Approximate values from a learned model for materials that may not exist (not simulated directly)

K6U2Mo4O21 [P2/m, #10]
functional: ML-r2SCAN meta-GGA
predicted band-gap energy (incl. SOC): 2.17 eV

OsPd2B2 [C2/c, #15]
functional: ML-r2SCAN meta-GGA
predicted band-gap energy (incl. SOC): 0.00 eV

Sr3As4P6 [P21/m, #11]
functional: ML-HSE06 hybrid DFT
predicted band-gap energy (incl. SOC): 0.92 eV

MgZnGe2Sb2As2 [P1]
functional: ML-HSE06 hybrid DFT
predicted band-gap energy (incl. SOC): 0.79 eV